{"formula": "ZrNi on InGaP2(110)", "xc": "ML-r2SCAN", "interface energy [J/m²]": -0.6}
{"formula": "ZrCu5/Cd2SeTe (110) interface", "xc": "ML-r2SCAN", "interface energy [J/m²]": 0.5}
{"formula": "Hf/4H-SiC (000-1) interface", "xc": "ML-r2SCAN", "interface energy [J/m²]": -0.5}
{"formula": "ErAs/ZnS (110) interface", "xc": "ML-r2SCAN", "interface energy [J/m²]": -0.4}
{"formula": "IrSn/AlAs (001) interface", "xc": "ML-r2SCAN", "interface energy [J/m²]": 0.8}
{"formula": "NbO on AlP(001)", "xc": "ML-r2SCAN", "interface energy [J/m²]": -0.7}
{"formula": "YAg/Ge (001) interface", "xc": "ML-r2SCAN", "interface energy [J/m²]": -1.2}
{"formula": "GdSi/GaN (000-1) interface", "xc": "ML-r2SCAN", "interface energy [J/m²]": 0.4}
{"formula": "ZrNi2Ga/Si (110) interface, with Zr segregated at the interface", "xc": "ML-r2SCAN", "interface energy [J/m²]": -0.2}
{"formula": "TaMoN on In2AsP(001)", "xc": "ML-r2SCAN", "interface energy [J/m²]": 0.4}
{"formula": "RuO2/Si (001) interface, with Pt segregated at the interface", "xc": "ML-r2SCAN", "interface energy [J/m²]": -3.9}
{"formula": "TaSi2 on c-BN(110)", "xc": "ML-r2SCAN", "interface energy [J/m²]": 4.0}
{"formula": "PdPb2/CdTe (001) interface", "xc": "ML-r2SCAN", "interface energy [J/m²]": 0.4}
{"formula": "NbC/GaAs (001) interface", "xc": "ML-r2SCAN", "interface energy [J/m²]": 0.8}
{"formula": "NbB2/Si (001) interface", "xc": "ML-r2SCAN", "interface energy [J/m²]": 1.5}
{"formula": "ZrN/InAlAs2 (001) interface", "xc": "ML-r2SCAN", "interface energy [J/m²]": 1.3}